Neural-network predictions for materials that may not exist

ML-r2SCAN+U predicts that SnAs₂O₅ [#15] (remark: without LO-TO splitting) has a highest-frequency Γ mode without LO–TO splitting of 844 cm⁻¹. ML-HSE06 + spin-orbit coupling predicts that the interface of Al₀.₁₂₅Ga₀.₈₇₅Sb with Zn₀.₈₇₅Mg₀.₁₂₅S₀.₃₇₅Te₀.₆₂₅ grown on InAs₀.₃₁₂₅P₀.₆₈₇₅(110) (remark: this method failed a lab check) has a CBO (Zn₀.₈₇₅Mg₀.₁₂₅S₀.₃₇₅Te₀.₆₂₅ relative to Al₀.₁₂₅Ga₀.₈₇₅Sb) of -0.06 eV. ML-DFT-r2SCAN predicts that the (10-2) surface of CaV3Sn9 [P21/m] has a WF of 4.05 eV. ML-DFT-r2SCAN gives TcIr₃ [#194] a modulus of rigidity of 187 GPa. ML-DFT-r2SCAN gives Pt₃Si/CdSe(0001̄) an energy per unit interface area of 0.92 J/m^2. ML-HSE06 + spin-orbit coupling gives Si0.125Ge0.75Sn0.125/Al0.625Ga0.375Sb on Ge(001) (remark: this method failed a lab check) a VBO (Si₀.₁₂₅Ge₀.₇₅Sn₀.₁₂₅ relative to Al₀.₆₂₅Ga₀.₃₇₅Sb) of -0.10 eV. ML-DFT-HSE06 predicts that the (011̄5) surface plane of LaFeF₆ [#148] (from the bulk band edges) has an IP of 10.44 eV. ML-r2SCAN+rVV10 gives cubic Si(111) with a monoclinic ZrSe₃(001) overlayer (remark: this method failed a lab check) a work of interfacial separation of 1.22 J/m^2. ML-HSE06 + spin-orbit coupling gives the interface of In₀.₂₅Ga₀.₇₅As₀.₈₇₅Sb₀.₁₂₅ with GaAs₀.₄₃₇₅P₀.₅₆₂₅ grown on GaAs(001) (remark: this method failed a lab check) a VBO (In₀.₂₅Ga₀.₇₅As₀.₈₇₅Sb₀.₁₂₅ relative to GaAs₀.₄₃₇₅P₀.₅₆₂₅) of 0.48 eV. ML-DFT-r2SCAN predicts that La₂MnS₄ [#36] has an effective mass of electrons of 0.69 m₀. ML-r2SCAN+rVV10 gives the interface between Au(111) and monoclinic tungsten trioxide-structured WO₃(1̄01) (remark: this method failed a lab check) a work of separation (WoS) of 0.37 J/m^2. ML-r2SCAN with HSE06 band edges predicts that sodium-site vanadium in Na₁₄Cd₂O₉ [#147] (in the growth that favours it most) (remark: further charges may be stable) has a formation energy with the Fermi level at midgap of 2.84 eV.